According to ML-r2SCAN+rVV10, monoclinic Tl$_{2}$Nb$_{4}$O$_{11}$ in #15 (remark: without LO-TO splitting) has a highest optical phonon frequency at Γ of 920 1/cm.